Estimates, from a fitted model

Columns: ML-estimated electron affinity [eV]; ML-estimated volume per atom [Å³]; ML-estimated forbidden gap [eV]; ML-estimated formation enthalpy per atom [eV/at.]; ML-estimated room-temperature thermal conductivity [W/m·K]
MgBi2SeS3 4.08 25 1.0 -0.68 0.8
Te0.63Se0.37 4.65 30 0.8 -0.03 1.6
FeSrTe2 3.77 29 0.69 -0.98 1.6
CH6NSnF3 (Pc, monoclinic) 2.49 10.2 5.0 -0.97 1.0
Ca0.9Ba0.1Te 2.82 33 3.5 -1.90 3.2